## Cs2TiMo3O12 [P1]
ML-r2SCANh results
electronic permittivity: 3.14

## Ag<sub>2</sub>LiO<sub>3</sub> [#59], neutral V<sub>O</sub> center, O-rich growth conditions
ML-r²SCAN results
defect formation energy: 0.63 eV

## Ga<sub>4</sub>RaSb<sub>2</sub>O<sub>12</sub> [#87]
ML-r²SCAN results
mean linear thermal expansion at 300 K: 5.9 ppm/K

## Y<sub>2</sub>SeS<sub>2</sub> [#15], V<sub>Y</sub> center
an ML model of the study of a defect (r2SCAN+rVV10, against HSE06's band edges, with one trapped carrier's self-interaction removed) results
remark: further charges may be stable
defect's formation energy in mid-gap, under the growth that favours it: 2.26 eV